1. ZnGeSe3(100) surface [I-42d, #122], from the bulk band edges: ML-r2SCAN+rVV10 VBM depth below vacuum 6.22 eV
2. SrMn2As2 [I4/mmm], (101) surface, from the bulk band edges: ML-HSE06 VBM depth below vacuum 4.75 eV
3. Al2CaO4(100) surface [P2_1, #4], from the bulk band edges: ML-HSE06 VBM depth below vacuum 7.40 eV
4. Cu2MnSnS4 [I-42m], (102) surface, from the bulk band edges: ML-HSE06 VBM depth below vacuum 6.00 eV